Estimates from a network trained on simulations for possibly hypothetical materials (not simulated directly)

Calculations on the a-SiO2/a-HfO2 heterostructure with a ternary oxide interlayer of 50 cation% Ce and 50 cation% V with ML-r²SCAN (remark: a learned potential made the glass; this method failed a lab check; the HfO2 is largely crystalline) yield a Vth change of -0.439 V.